ZrSiSe/single-layer h-BN contact by ML-r2SCAN+rVV10 => unrelaxed work of separation W_sep 0.27 J m-2
Pt(110)/single-layer h-BN contact by ML-r2SCAN+rVV10 => unrelaxed work of separation W_sep 0.71 J m-2
In(001)/single-layer WSSe (S side down) contact by ML-r2SCAN+rVV10 => unrelaxed work of separation W_sep 0.39 J m-2
ZrSiTe/single-layer MoSSe (Se side down) contact by ML-r2SCAN+rVV10 => unrelaxed work of separation W_sep 0.29 J m-2
Ru(0001)/single-layer BiOBr contact by ML-r2SCAN+rVV10 => unrelaxed work of separation W_sep 0.61 J m-2
NbSe2/single-layer MoTe2 contact by ML-r2SCAN+rVV10 => unrelaxed work of separation W_sep 0.35 J m-2
Ta2Se/single-layer HfSe2 contact by ML-r2SCAN+rVV10 => unrelaxed work of separation W_sep 0.38 J m-2
Ru(10-11)/single-layer Bi2Se3 contact by ML-r2SCAN+rVV10 => unrelaxed work of separation W_sep 4.14 J m-2